Surrogate-model predictions

{"formula": "Au", "case": "vacancy-mediated Ta_Au (V_Au partner), fcc", "xc": "estimated r2SCAN", "migration enthalpy [eV]": 1.02}
{"formula": "4H-SiC", "case": "complex of phosphorus at a silicon site and a silicon vacancy", "xc": "ML-predicted HSE06", "binding energy of the +1 complex [eV]": 0.03}
{"formula": "SiGe", "sg": "F-43m", "case": "+2 state of interstitial Ru atoms, ordered zinc-blende", "xc": "ML-r2SCAN", "migration enthalpy [eV]": 1.28}
{"formula": "bulk hexagonal BN", "case": "Ag on B's site next to Ni on B's site", "xc": "ML-estimated HSE06", "remark": "shallow levels aren't counted", "depth of the -2/-3 level below the CBM [eV]": 1.5}
{"formula": "crystalline InGaZnO4, with Ga and Zn ordered in rows", "case": "complex of strontium on the gallium site and strontium at a zinc site", "xc": "ML-predicted HSE06", "remark": "shallow levels aren't counted", "0/-1 level, VBM-referenced [eV]": 0.78}
{"formula": "α-Al2O3", "case": "Pd(i) in charge state +3", "xc": "ML-HSE06", "migration barrier [eV]": 3.1}
{"formula": "A-La2O3", "case": "Ge on La's site next to interstitial Li", "xc": "ML-HSE06", "binding energy of the neutral pair [eV]": 2.88}
{"formula": "LiTaO3", "case": "Bi atom at an interstitial site carrying total charge -1, rhombohedral", "xc": "surrogate r2SCAN", "migration barrier [eV]": 1.14}
{"formula": "wurtzite BeO", "case": "complex of the La_Be substitutional defect and a vacancy left by a missing O atom at nearest-neighbour separation", "xc": "surrogate HSE06", "remark": "shallow levels aren't counted", "position of the +2/+1 level above the VBM [eV]": 3.46}
{"formula": "fluorite CaF2", "case": "rhenium in place of one calcium atom beside nitrogen at a fluorine site", "xc": "estimated HSE06", "complex binding energy for total charge +5 [eV]": -1.28}
{"formula": "TiO2", "sg": "I41/amd", "case": "mobile interstitial As carrying total charge -1, anatase", "xc": "estimated r2SCAN", "kinetic barrier to long-range diffusion [eV]": 1.09}
{"formula": "rhombohedral LaAlO3", "case": "phosphorus at an oxygen site next to interstitial hydrogen", "xc": "estimated HSE06", "energy lowering upon pairing, P_O(-1) + H_i(+1) → P_O–H_i(0) [eV]": 1.18}
{"formula": "ZnO", "case": "Pt_i carrying total charge +2, wurtzite", "xc": "ML-estimated r2SCAN", "diffusion barrier [eV]": 1.24}
{"formula": "Si2N2O", "sg": "Cmc21", "case": "interstitial Mg atoms in the 0 charge state, orthorhombic", "xc": "ML-HSE06", "hopping barrier for long-range diffusion [eV]": 0.73}
{"formula": "C", "sg": "Fd-3m", "case": "first-neighbour pair formed by In on the C sublattice and the B-on-C substitution", "xc": "ML-predicted HSE06", "remark": "shallow levels aren't counted", "+1/0 level relative to the VBM [eV]": 0.7}
{"formula": "monoclinic HfO2", "sg": "P21/c", "case": "nearest-neighbor pair of silicon substituting for hafnium and a silver atom occupying a hafnium site", "xc": "ML-estimated HSE06", "remark": "shallow levels aren't counted", "ε(-3/-4) referenced to the valence band edge [eV]": 5.42}